# Predictions of a model fitted to DFT for real and hypothetical materials

Calculations on Sc3TaNiB3 (space group Fmm2) with ML-r²SCAN yield a Drude plasma frequency of 2.85 eV.
With ML-r2SCAN+rVV10, we obtain for fcc Ag(111) on top of tetragonal Ga2Te5(100) (remark: this method failed a lab check) a work of interfacial separation of 0.84 J/m².
Calculations on GaAsBi2 (space group R-3m) with ML-HSE yield a predicted E_gap of 0.00 eV.
With ML-r²SCAN, we obtain for CdMg4S5 (space group P3m1) (at 300 K) a lattice contribution to thermal conductivity in the isotopically pure limit of 12.8 W/mK.
Calculations on Ca2IrPd3Ge4 (space group P4mm) with ML-r²SCAN yield a modulus of rigidity (G) of 29.5 GPa.
Calculations on Ru3GeO (space group Cmcm) with ML-r²SCAN yield an intrinsic resistivity at 300 K of 56 μΩ·cm.
With ML-HSE, we obtain for substitutional aluminum on the germanium site in dicalcium germanide (space group Pnma) (remark: further charges may be stable) an acceptor ionization energy (0/-) of 0.29 eV.
With ML-r2SCAN+rVV10 with HSE06 band edges, we obtain for the monolayer SnSe2/ZrSiSe interface (remark: this method failed a lab check) an n-type SBH of 0.21 eV.
With ML-r²SCAN, we obtain for SrH2 (space group P63/mmc) a B0 of 39.0 GPa.
With ML-r2SCAN+rVV10, we obtain for BaSbAu2Sn2 (space group P2/m) a predicted E_gap of 0.00 eV.
With ML-r2SCAN+rVV10, we obtain for a SnAs4Se7(01-12) slab (space group P-3m1) an E_surf of 0.33 J/m².
With ML-DD-RSH-CAM, we obtain for substitutional europium on the lanthanum site in La2CaMoO6 (space group P21/c) (remark: further charges may be stable) an acceptor ionization energy (0/-) of 2.01 eV.